Output of a DFT surrogate (not simulated directly)

| formula | space group | case | method | remark | result |
|---|---|---|---|---|---|
| glassy Nb₀.₈₉Zr₀.₁₁O₂.₄₄₅ | - | - | ML-r2SCAN+rVV10 | a learned potential made the glass | formation energy E_f -2.92 eV atom⁻¹ |
| GaSbSeS2 | Pna21 | - | ML-r2SCAN | - | formation energy per atom -0.52 eV atom⁻¹ |
| SrYCuS3 | Pnma | - | ML-HSE06 with spin-orbit coupling where it matters, averaged at 300 K, over all directions | - | average hole effective mass (HSE06) 1.16 m₀ |
| Bi2CdMgO4Cl2 | Pm | (110) surface | ML-r2SCAN+D4 | - | E_surf 0.60 J m-2 |